formula; space group; system; method; remark; result
amorphous Si65Nb28La7 oxide; -; -; ML-r2SCAN+rVV10; a learned potential made the glass; modulus of elasticity in tension 59 GPa
Hf2 N4 Y1 Zr1; R-3m; neutral N vacancy, N-rich limit; ML-r2SCAN meta-GGA; -; E_f 3.89 eV
monolayer MoSSe (S side down) on Al(100); -; -; ML-r2SCAN+rVV10 with HSE06 band edges; this method failed a lab check; barrier height ΦBn 0.39 eV
amorphous Ta₂O₅-doped TiO₂ (22.7 mol% Ta₂O₅); -; -; ML-r2SCAN+rVV10; a learned potential made the glass; modulus of elasticity in tension 107 GPa